Machine-learning estimates, not calculations

m-hafnium dioxide, Cu–vacancy complex (Cu_i–V_O); surrogate HSE06; binding energy (positive if they attract) (v_O(+2) + Cu_i(+1) → v_O–Cu_i(+3)) 0.26 eV
gallium mononitride, diffusion of N-site Br via N vacancies, charge state +1; ML-estimated HSE06; migration barrier 4.45 eV
ZnSe in F-43m, Fe migration by the interstitial mechanism, zinc-blende, charge +2; estimated r²SCAN; migration barrier 0.6 eV
2H-tungsten(IV) selenide in P6_3/mmc, vacancy–I complex (V_Se–I_Se); ML-estimated HSE06 (remark: shallow levels aren't counted); transition level above valence band (+1/0) 0.71 eV
α-quartz SiO2 in P3221, Sr on Si's site next to a vacancy of Si; ML-estimated HSE06; binding energy (positive if they attract) (between neutral defects) 4.63 eV
β-trisilicon tetranitride, migration of the Ag interstitial, charge state +2; estimated r²SCAN; migration barrier 0.2 eV
4H-carborundum in P6_3mc, Ta–Ge complex (Ta_Si–Ge_Si); ML-estimated HSE06; binding energy (positive if they attract) (Fermi level at the valence band's top) -0.02 eV
cubic yttrium(III) oxide in Ia-3, Cu–Be complex (Cu_Y–Be_Y); surrogate HSE06 (remark: shallow levels aren't counted); transition level above valence band (-2/-3) 2.96 eV
cubic diamond (carbon), Sn–Si complex (Sn_C–Si_C); ML-HSE06 (remark: shallow levels aren't counted); transition level above valence band (+2/+1) 0.2 eV
ordered Hf0.5Zr0.5O2 in Pc, Y–B complex (Y_Hf–B_Zr), an ordered alloy; estimated HSE06 (remark: shallow levels aren't counted); transition level above valence band (+1/0) 0.68 eV
anatase titanium(IV) oxide, diffusion of O-site Se via O vacancies, charge state 0; ML-predicted HSE06; migration barrier 2.97 eV
zinc monoxide, Si–P complex (Si_Zn–P_O); ML-HSE06 (remark: shallow levels aren't counted); transition level above valence band (+2/+1) 0.33 eV